## rhombohedral Co<sub>5</sub>Zn<sub>2</sub> intermetallic (R-3m)
ML-r2SCAN results
single-crystal elastic constant C44: 55.9 GPa

## orthorhombic WMoNi<sub>14</sub> intermetallic (Pmc2<sub>1</sub>)
ML-r2SCAN results
single-crystal elastic constant C44: 104.0 GPa

## rhombohedral Nb<sub>4</sub>Al<sub>3</sub> intermetallic (R-3m)
ML-r2SCAN results
single-crystal elastic constant C44: 59.7 GPa

## Sc4PdAgAl2 (R-3m)
ML-r2SCAN results
single-crystal elastic constant C44: 32.8 GPa

## monoclinic magnesium rhodium antimonide (Mg<sub>2</sub>RhSb<sub>2</sub>) (C2/m)
ML-r2SCAN results
single-crystal elastic constant C44: 20.2 GPa

## Sr2PtCu3Sb4 (P1)
ML-r2SCAN results
single-crystal elastic constant C44: 23.5 GPa

## Rb2MnTl2Br8 (R-3m)
ML-r2SCAN+rVV10 results
single-crystal elastic constant C44: 6.8 GPa

## triclinic cesium copper niobium chloride (CsCuNb<sub>3</sub>Cl<sub>9</sub>) (P-1)
ML-r2SCAN results
single-crystal elastic constant C44: 13.4 GPa

## monoclinic BaNi<sub>2</sub>In<sub>2</sub> intermetallic (C2/m)
ML-r2SCAN results
single-crystal elastic constant C44: 33.6 GPa

## monoclinic yttrium tantalum oxide (YTaO<sub>4</sub>) (P2<sub>1</sub>/c)
ML-r2SCAN results
single-crystal elastic constant C44: 100.7 GPa

## rhombohedral Ba<sub>7</sub>Au<sub>10</sub> intermetallic (R-3m)
ML-r2SCAN results
single-crystal elastic constant C44: 15.3 GPa

## orthorhombic In<sub>2</sub>AgPSe<sub>2</sub> (Pnnm)
ML-r2SCAN+rVV10 results
single-crystal elastic constant C44: 16.8 GPa

## orthorhombic lanthanum silver scandium sulfide (La<sub>2</sub>AgScS<sub>5</sub>) (Cmc2<sub>1</sub>)
ML-r2SCAN results
single-crystal elastic constant C44: 31.8 GPa

## Sc15Ga3Ag10Pt2 (P6/mmm)
ML-r2SCAN results
single-crystal elastic constant C44: 33.9 GPa

## Ni2BiCo (P4/mmm)
ML-r2SCAN results
single-crystal elastic constant C44: 42.7 GPa

## ZnSn2P2 (R-3m)
ML-r2SCAN+rVV10 results
single-crystal elastic constant C44: 27.3 GPa